Machine-learning estimates, not calculations

At the surrogate r2SCAN+rVV10 level, rhombohedral PdCoO2 (01-15)/cubic Ge (100) (remark: this method failed a lab check: work of separation) shows an ideal work of separation (W_sep) of 2.49 J/m2. According to surrogate r2SCAN+rVV10, monoclinic Ni3Sn4 (100)/rhombohedral NdAlO3 (01-12) (remark: this method failed a lab check: work of separation) has an ideal work of separation (W_sep) of 1.45 J/m2. At the surrogate r2SCAN+rVV10 level, rhombohedral Pt2Te3 (0001)/hexagonal YGa2 (10-11) shows an ideal work of separation (W_sep) of 0.95 J/m2. According to surrogate r2SCAN+rVV10, RuAl (110) on top of ZnO (10−10) (wurtzite type) (remark: this method failed a lab check: a work of adhesion's change between two substrates) has a separation work of 1.92 J/m2. According to surrogate r2SCAN+rVV10, P63/mmc Co(0001) on F-43m BP(111)B (remark: this method failed a lab check: work of separation) has an ideal work of separation (W_sep) of 2.77 J/m2. According to surrogate r2SCAN+rVV10, Pm-3m Pd3Sn(111) on I4/mcm Mo5Ge3(101) has an ideal work of separation (W_sep) of 3.06 J/m2. According to surrogate r2SCAN+rVV10, B20 PdGa (100)/cubic HfW2 (100) has an ideal work of separation (W_sep) of 3.69 J/m2. At the surrogate r2SCAN+rVV10 level, Pm-3m ErMg(110) on Pnma LaGaO3(001) (remark: this method failed a lab check: work of separation) shows an ideal work of separation (W_sep) of 2.72 J/m2. According to surrogate r2SCAN+rVV10, orthorhombic MgB4 (100)/tetragonal Dy2O2Te (101) has an ideal work of separation (W_sep) of 1.15 J/m2. At the surrogate r2SCAN+rVV10 level, C15 HfMo2 (100)/hexagonal Hf5Si3 (10-10) shows an ideal work of separation (W_sep) of 4.39 J/m2. At the surrogate r2SCAN+rVV10 level, P6/mmm NdGa2(0001) on P63/mmc Zr2N2S(0001) (remark: this method failed a lab check: work of separation) shows an ideal work of separation (W_sep) of 2.08 J/m2. According to surrogate r2SCAN+rVV10, P41212 Ti5Si4(001) on Fm-3m Ca(111) has an ideal work of separation (W_sep) of 2 J/m2. At the surrogate r2SCAN+rVV10 level, tetragonal YSi2 (103)/B2 TbMg (100) shows an ideal work of separation (W_sep) of 2.57 J/m2. According to surrogate r2SCAN+rVV10, P-31c Ti3O(10-10) on P-421m BaTe3(100) (remark: this method failed a lab check: work of separation) has an ideal work of separation (W_sep) of 2.77 J/m2. At the surrogate r2SCAN+rVV10 level, cubic LaMg2 (111)/tetragonal HfO2 (101) (remark: this method failed a lab check: work of separation) shows an ideal work of separation (W_sep) of 1.47 J/m2. At the surrogate r2SCAN+rVV10 level, α-BiTaO4 (010)/rock-salt LiF (100) shows an ideal work of separation (W_sep) of 0.24 J/m2.